Estimates, from a fitted model

Columns: ML-estimated lattice parameter c [Å]; ML-estimated mean atomic volume [Å³]; ML-estimated Debye temperature [kelvins]; ML-estimated hardness [GPa]; ML-estimated formation enthalpy [eV per atom]
R32 KZn2LaCl2O3 is 25.99 19.72 260 2.63 -2.4
P63/mmc Ba3SbP is 10.57 38.2 170 1.85 -1.2
P4/nmm LaMnPS is 9.46 21.7 270 3.09 -1.6
R-3m Li0.94Na0.06Ni0.2Al0.3Co0.5O2 is 19.57 8.37 640 7.7 -2.1
P63/m Na5Ga16Pd10 is 5.54 17.08 280 5.1 -0.54
P6$_3$/mmc SrCrSe$_3$ is 10.38 23.1 220 2.62 -1.2
P6$_3$/mmc Yb$_2$Ce$_2$Br is 9.95 34.5 150 0.72 -0.76
I4/mmm LaAs$_2$Pt$_2$ is 10.24 18.97 240 3.35 -1.0
P6$_3$/mmc AgCo$_{0.95}$Cd$_{0.05}$O$_{2.06}$ is 18.07 11.04 360 6.6 -0.9
P4/nmm NaAl$_{0.98}$Ga$_{0.02}$Ge is 7.92 21.7 280 2.40 -0.28
I4/mmm SmScGe is 12.82 23.7 310 4.06 -0.8
I4/mcm Tm$_5$Ni$_2$As is 8.79 22.2 210 4.14 -0.69
I4/mmm ErRh1.94Co0.06Si2 is 10.73 15.82 380 7.8 -1.1
I4/mmm Pr2NdS2 is 17.37 26.2 240 3.15 -1.8
P4$_2$/mbc Zn$_{0.38}$Fe$_{0.62}$Sb$_2$O$_4$ is 7.49 15.16 270 3.13 -1.5
P4bm Rb$_2$ReBi$_2$O$_8$ is 8.40 18.15 200 2.87 -1.7
P6$_3$mc Eu$_{3.82}$Sc$_{0.18}$Br$_6$O is 7.27 28.4 170 1.28 -2.6
P-62m TbMgGa is 4.073 22.6 340 3.51 -0.54
P6$_3$cm Tm$_{1.4}$V$_{0.6}$O$_3$ is 9.76 12.79 410 12.0 -3.6
P63/mmc Mn1.071Li0.016Ag0.004Cd0.009Te is 9.41 25.3 200 1.32 -0.54
R$\bar{3}$m RbTbO$_2$ is 20.60 17.31 350 4.22 -3.0
F6 Hg1 Pt1 (#148) is 13.18 13.93 180 2.07 -1.5
P$\bar{6}$2m Sc$_8$S is 4.545 23.0 370 2.17 -0.55
P4/nmm GdHS is 6.08 15.96 360 4.25 -1.7
P6$_3$mc KS$_7$SbZn$_4$ is 11.98 22.7 260 2.47 -0.9
I4/mcm La10Ga5N4 is 10.76 24.1 250 3.87 -1.0
P$\bar{3}$m1 K$_2$Lu$_2$Ga$_2$O$_7$ is 15.09 14.67 370 6.7 -2.8
P4/nmm BaFCl$_{0.75}$Br$_{0.25}$ is 8.16 23.6 240 1.14 -3.6
P321 Sr3NbFe3Ge2Se14 is 6.40 25.1 210 2.63 -1.0
P4/mmm LuEu$_2$ClO$_4$ is 10.51 15.96 300 5.9 -3.4
I4/mmm ZrCu$_2$Ge$_2$ is 10.75 15.32 360 4.11 -0.44
P$\bar{6}$2m K$_3$As$_9$Sb$_8$O$_{27}$ is 8.40 16.99 240 2.38 -1.5